Estimated by a model fitted to DFT

- 4H-SiC (P63mc), Ga at a C site next to the Si vacancy: ML-estimated HSE06 pair binding energy (Ga_C(+1) + v_Si(0) → Ga_C–v_Si(+1)) 3.96 eV